# Neural-network predictions for materials that may not exist

At the ML-r2SCAN+U level, monoclinic Cu₂Ta₄O₁₁ in C2, no. 5 shows a bulk modulus of 198 GPa.

According to ML-r2SCAN+rVV10, amorphous Ge₀.₅₄Si₀.₂₁Nb₀.₁₃Hf₀.₁₂Ox (remark: a learned potential made the glass) has a Young's modulus of elasticity of 55 GPa.

According to ML-r2SCAN+rVV10, the As–Si antisite pair in rhombohedral SiAsSe₃ in R-3, no. 148 (charge: 0) has a formation energy of a close antisite pair of 1.7 eV.

According to ML-DD-r2SCANH with spin-orbit coupling, tetragonal ScAl₃Zn₆Cu₂Se₁₂ in I-4, no. 82 has a predicted band gap of 2.0 eV.

According to ML-DFT (r2SCAN), the PtSc/a-SiO₂ interface (remark: a learned potential made the glass; this method failed a lab check) has an EWF of 3.5 eV.

According to ML-r2SCAN+rVV10, amorphous Y–As–Se (5 at.% Y, 31 at.% As and 64 at.% Se) (remark: a learned potential made the glass) has a mass density (ρ) of 4.5 g/cm^3.

According to ML-DFT (r2SCAN), ZrMg2Se4 in Pbam has a r2SCAN high-frequency relative permittivity of 7.8.

According to ML-DFT (r2SCAN), amorphous Ge–Te–S (50 at.% Ge, 34 at.% Te and 16 at.% S) (remark: a learned potential made the glass) has a low-frequency dielectric constant of 28.

According to ML-r2SCAN+rVV10 with HSE06 band edges, 1L BiOBr supported on Nb₂CS₂ (remark: this method failed a lab check) has a ΦBn of 0.9 eV.

At the ML-r2SCAN+U level, Na3Li3Bi2F12 in Ia-3d shows a predicted band gap of 5.4 eV.

At the ML-DFT (r2SCAN) level, Au5Sn on O-terminated diamond(001) shows an interface energy of -1.3 J/m2.

According to ML-r2SCAN and r2SCAN+rVV10, monoclinic AuInMoS₄ in Pc, no. 7 has a clamped-ion dielectric permittivity ε(∞) of 9.

According to ML-hybrid DFT (HSE06), amorphous As30Sb13Se57 (remark: a learned potential made the glass) has a predicted Eg excluding tail states of 2.1 eV.

At the ML-r2SCAN+rVV10 level, a neutral Se vacancy in Ga2Se3 in P61 (Se-rich) shows a formation enthalpy of 1.9 eV.

At the ML-DFT (r2SCAN) level, monoclinic K₂VOF₅ in Cm, no. 8 (temp. 300 K) shows a κL (isotopically pure) of 0.8 W/(m·K).

According to ML-DFT (r2SCAN), a dilute solid solution of silicon in tetragonal tin in I4₁/amd, no. 141 has a solution energy referenced to the solute's elemental chemical potential of 0.9 eV.